Estimates, from a fitted model

ML-estimated bulk modulus [GPa]
Fe5B6 is 246
Rb₂SeBr₆ is 16.1
Ba₂BeSb₂ is 34.3
Cd₀.₄Fe₂.₆O₄ is 180
GaSiSe₃ is 37.7
Ga4PO8 is 165
SnPPt₅ is 208
Yb₅Pd₃ is 57